- BaSrGeSe4 (#11): ML-r2SCAN+rVV10 bulk modulus of elasticity 31 GPa
- Ni20IrPt16Rh3 (#123): ML-DFT-r2SCAN bulk modulus of elasticity 239 GPa
- BiAuBr6 (#148): ML-DFT-r2SCAN bulk modulus of elasticity 15 GPa
- CaZn13Fe2Pt3 (#8): ML-DFT-r2SCAN bulk modulus of elasticity 105 GPa
- SrY3Ga2SnO10 (R-3): ML-DFT-r2SCAN bulk modulus of elasticity 146 GPa
- Mg2BiS (R-3m): ML-r2SCAN+rVV10 bulk modulus of elasticity 59 GPa
- Ba8SbFe3 (R-3m): ML-r2SCAN+rVV10 bulk modulus of elasticity 11 GPa
- Sc2CrZnAg (#123): ML-DFT-r2SCAN bulk modulus of elasticity 81 GPa
- YTiSi (#129): ML-DFT-r2SCAN bulk modulus of elasticity 93 GPa
- Ba7AgMo2N2 (I4/mmm): ML-r2SCAN+rVV10 bulk modulus of elasticity 28 GPa
- Fe2Te2PS (#87): ML-DFT-r2SCAN bulk modulus of elasticity 57 GPa
- SrCo2Zn9 (#141): ML-DFT-r2SCAN bulk modulus of elasticity 86 GPa
- FeW2Mo (#71): ML-DFT-r2SCAN bulk modulus of elasticity 269 GPa
- CaBr2·H2O (#62): ML-r2SCAN+rVV10 bulk modulus of elasticity 23 GPa
- Mn4O(PO4)2 (#6): ML-r2SCAN+U bulk modulus of elasticity 98 GPa
- Ag3VSe4 (#31): ML-DFT-r2SCAN bulk modulus of elasticity 44 GPa
- Bi2Rh2W3O16 (P21): ML-DFT-r2SCAN bulk modulus of elasticity 88 GPa
- GeAcF5 (#1): ML-r2SCAN+rVV10 bulk modulus of elasticity 38 GPa
- Mn3Al3GaCo17 (#1): ML-DFT-r2SCAN bulk modulus of elasticity 180 GPa
- Ca2ZrTa4Ge3 (I-4m2): ML-DFT-r2SCAN bulk modulus of elasticity 95 GPa
- Co21B6P2 (#225): ML-DFT-r2SCAN bulk modulus of elasticity 238 GPa
- La7SiGa2Se2 (#139): ML-r2SCAN+rVV10 bulk modulus of elasticity 54 GPa
- MgTiCoPd (#216): ML-DFT-r2SCAN bulk modulus of elasticity 128 GPa
- Ag3HfTe4 (#215): ML-r2SCAN+rVV10 bulk modulus of elasticity 21 GPa
- Ba4Mg3Ag6Ir2 (P4/mbm): ML-DFT-r2SCAN bulk modulus of elasticity 40 GPa
- NdHf2Ga2Cu3Si (#194): ML-DFT-r2SCAN bulk modulus of elasticity 119 GPa
- LaFe2O4 (#12): ML-r2SCAN+U bulk modulus of elasticity 138 GPa
- Pr2Zn2Y (C2/c): ML-DFT-r2SCAN bulk modulus of elasticity 47 GPa
- Y3Mn2Al9 (#65): ML-DFT-r2SCAN bulk modulus of elasticity 81 GPa
- Ca5MnSn2 (Amm2): ML-DFT-r2SCAN bulk modulus of elasticity 33 GPa
- Sc3Cu2Rh4 (#164): ML-DFT-r2SCAN bulk modulus of elasticity 155 GPa
- TaRuSe4 (Pm): ML-r2SCAN+rVV10 bulk modulus of elasticity 35 GPa